Surrogate-model predictions

When P-4m2 AlInP2(100) [zincblende (110)] on I4/mmm Dy2O2Te(103) is calculated with ML-predicted r2SCAN+rVV10, the work of separation (WoS) is 1.01 J/m2.
We ran ML-predicted r2SCAN+rVV10 on IrSi (011) [Pnma] on top of Er (10-10) [P63/mmc] and found that its work of separation (WoS) is 4.26 J/m2.
When LiPb (11-20) [R-3m] on top of W5Si3 (101) [I4/mcm] is calculated with ML-predicted r2SCAN+rVV10, the work of separation (WoS) is 1.75 J/m2.
We ran ML-predicted r2SCAN+rVV10 on Al (111) [Fm-3m] on top of Li3Sb (100) [Fm-3m] (remark: this method failed a lab check: work of separation) and found that its work of separation (WoS) is 0.81 J/m2.
When Mo5Si3 (110) [I4/mcm] on top of RbTmO2 (10-14) [R-3m] is calculated with ML-predicted r2SCAN+rVV10 (remark: this method failed a lab check: work of separation), the work of separation (WoS) is 1.46 J/m2.
When ZrSiS (001) [P4/nmm] on top of W2B (101) [I4/mcm] is calculated with ML-predicted r2SCAN+rVV10, the work of separation (WoS) is 2.41 J/m2.
We ran ML-predicted r2SCAN+rVV10 on MoC (10-10) [P-6m2] on top of TaN (10-11) [P-6m2] and found that its work of separation (WoS) is 5.22 J/m2.
We ran ML-predicted r2SCAN+rVV10 on Ca2AsI (10-14) [R-3m] on top of K3AuO (110) [Pm-3m] and found that its work of separation (WoS) is 0.51 J/m2.
We ran ML-predicted r2SCAN+rVV10 on YSi2 (11-20) [P6/mmm] on top of CaMg2Bi2 (0001) [P-3m1] (remark: this method failed a lab check: work of separation) and found that its work of separation (WoS) is 0.95 J/m2.
When Ti2GaN (0001) [P63/mmc] on top of Zr3AlN (001) [Cmcm] is calculated with ML-predicted r2SCAN+rVV10, the work of separation (WoS) is 3.74 J/m2.
When ZrB12 (110) [Fm-3m] on top of Ta2N (10-10) [P-31m] is calculated with ML-predicted r2SCAN+rVV10, the work of separation (WoS) is 4.42 J/m2.
When TiRu (100) [Pm-3m] on top of MgPd (110) [Pm-3m] is calculated with ML-predicted r2SCAN+rVV10, the work of separation (WoS) is 3.13 J/m2.
When PrPt2 (110) [Fd-3m] on top of Ga2Se3 (010) [Cc] is calculated with ML-predicted r2SCAN+rVV10 (remark: this method failed a lab check: work of separation), the work of separation (WoS) is 1.77 J/m2.
When Pnma LaScO3(001) on Fm-3m K2SiF6(110) is calculated with ML-predicted r2SCAN+rVV10, the work of separation (WoS) is 0.59 J/m2.
We ran ML-predicted r2SCAN+rVV10 on FeSi-structured RhSi (001) with an AgMg (110) overlayer (remark: this method has passed no lab check, and failed one on pairs that react) and found that its interfacial cleavage energy is 2.4 J/m2.
When I4/mmm WSi2(101) on R-3m NaInSe2(10-14) is calculated with ML-predicted r2SCAN+rVV10 (remark: this method failed a lab check: work of separation), the work of separation (WoS) is 0.81 J/m2.
When Nb-ended aluminium diboride-structured NbB2 (0001) with an Al3Sc (111) overlayer is calculated with ML-predicted r2SCAN+rVV10 (remark: this method has passed no lab check, and failed one on pairs that react), the interfacial cleavage energy is 4.02 J/m2.
We ran ML-predicted r2SCAN+rVV10 on Fd-3m YIr2(111) on I4/mmm OsAl2(101) (remark: this method failed a lab check: work of separation) and found that its work of separation (WoS) is 4.14 J/m2.
When W (111) [Im-3m] on top of KErS2 (0001) [R-3m] is calculated with ML-predicted r2SCAN+rVV10 (remark: this method failed a lab check: work of separation), the work of separation (WoS) is 0.45 J/m2.
We ran ML-predicted r2SCAN+rVV10 on ZrB12 (100) [Fm-3m] on top of ErMg (110) [Pm-3m] and found that its work of separation (WoS) is 3.62 J/m2.
When Cr2AlC (10-10) [P63/mmc] on top of AlWO4 (20-1) [C2/m] is calculated with ML-predicted r2SCAN+rVV10 (remark: this method failed a lab check: work of separation), the work of separation (WoS) is 1.55 J/m2.
When BaWO4 (001) [I41/a] on top of BaTiO3 (100) [P4mm] is calculated with ML-predicted r2SCAN+rVV10, the work of separation (WoS) is 1.18 J/m2.
We ran ML-predicted r2SCAN+rVV10 on I4/mmm Pt2Si(101) on I-4 Ti3Ge(110) and found that its work of separation (WoS) is 3.42 J/m2.
We ran ML-predicted r2SCAN+rVV10 on Ir3Si (110) [I4/mcm] on top of MoSi2 (110) [I4/mmm] and found that its work of separation (WoS) is 5.16 J/m2.
When Pm (0001) [P63/mmc] on top of Li2AgSb (110) [F-43m] is calculated with ML-predicted r2SCAN+rVV10 (remark: this method failed a lab check: work of separation), the work of separation (WoS) is 1.73 J/m2.
When K(110) on LaOCl(001) (matlockite structure) is calculated with ML-predicted r2SCAN+rVV10 (remark: this method failed a lab check: a work of adhesion's change between two substrates), the interfacial cleavage energy is 0.35 J/m2.
We ran ML-predicted r2SCAN+rVV10 on Fe (110) [Im-3m] on top of NbB (111) [Cmcm] and found that its work of separation (WoS) is 4.72 J/m2.
When MgB2 (10-11) [P6/mmm] on top of BaNiO3 (10-10) [P63/mmc] is calculated with ML-predicted r2SCAN+rVV10 (remark: this method failed a lab check: work of separation), the work of separation (WoS) is 1.7 J/m2.
We ran ML-predicted r2SCAN+rVV10 on NbGa3 (001) [I4/mmm] on top of ZrSi2 (010) [Cmcm] and found that its work of separation (WoS) is 4.23 J/m2.
We ran ML-predicted r2SCAN+rVV10 on C40-structured NbSi2 (0001) with a TiAl (101) overlayer (remark: this method has passed no lab check, and failed one on pairs that react) and found that its interfacial cleavage energy is 4.11 J/m2.
We ran ML-predicted r2SCAN+rVV10 on Sr2ZnN2 (001) [I4/mmm] on top of GeTe (100) [Fm-3m] and found that its work of separation (WoS) is 0.63 J/m2.
We ran ML-predicted r2SCAN+rVV10 on PbS (110) [Fm-3m] on top of SrP (10-10) [P-62m] and found that its work of separation (WoS) is 1 J/m2.